Within ML-r2SCAN meta-GGA, Ba₂Pd₆GaAs [R3̄m] is found to have an electronic density of states at the Fermi level N(EF) of 0.095 per eV per atom.